Machine-learning estimates, not calculations

Formula & Space group & System & Functional & Result \\
\hline
GaN & - & scandium dopant on a gallium site adjacent to an interstitial vanadium atom & ML-estimated DFT-HSE06 & pairing energy ((Sc$_{Ga}$–vanadium$_{i}$) (q = +3) from Sc$_{Ga}$ (q = 0) + vanadium$_{i}$ (q = +3), isolated defects minus complex) 0.28 eV \\
BN & P6$_{3}$/mmc & cobalt diffusing interstitially, hexagonal, neutral charge state & surrogate DFT-HSE06 & migration barrier 0.21 eV \\